Approximate values from a learned model for materials that may not exist (not simulated directly).

a film of AlTa on Al2O3 was studied in ML-DFT-r2SCAN (remark: a learned potential made the glass; this method failed a lab check), where its EWF equals 3.75 eV.

Ca2Al2Hf2O9 in Pbcn was studied in ML-DFT-r2SCAN, where its hole effective mass m_p* equals 5.3 m₀.

Magnesium replacing aluminum in AgHg2AlS4 in #121 was studied in ML-DFT-HSE06 (remark: further charges may be stable), where its acceptor ionization energy (0/-) equals 0.16 eV.

Within ML-DFT-r2SCAN, SrSc2Al2Ag2 in #139 is found to have a compression modulus of 57 GPa.

amorphous Si0.83Y0.12W0.05O0.41N1.054 was studied in ML-DFT-r2SCAN (remark: a learned potential made the glass), where its static relative permittivity equals 9.8.

Cs3AgSi4 in Pmmn was studied in ML-r2SCAN+rVV10, where its shear modulus of elasticity equals 9.4 GPa.

Silicon replacing selenium in Rb2Pd3Se4 in #70 was studied in ML-DFT-HSE06 (remark: further charges may be stable), where its acceptor ionization energy (0/-) equals 1.21 eV.

Within ML-DFT-r2SCAN, the (021) surface of C6H4LiNO3 in C2/c (from the bulk band edges) is found to have an IP of 6.22 eV.

Within ML-r2SCAN+U, Bi3Mn2Sb3S14 in #166 is found to have a compression modulus of 35.5 GPa.

Rb3La2NpSe6 in P-62c was studied in ML-r2SCAN+rVV10, where its shear modulus of elasticity equals 20.8 GPa.

Within ML-HSE06 with spin–orbit coupling, the junction between HgCdS (Hg content 31.25%) and AlGaAs (Al content 31.25%), strained to InP (001) (remark: this method failed a lab check) is found to have a CBM of Al0.3125Ga0.6875As relative to Hg0.3125Cd0.6875S of 0.79 eV.

Within ML-r2SCAN+rVV10 with HSE06 band edges, a Pb (111)/CaF2 (111) stack is found to have an n-type Schottky barrier height of 3.60 eV.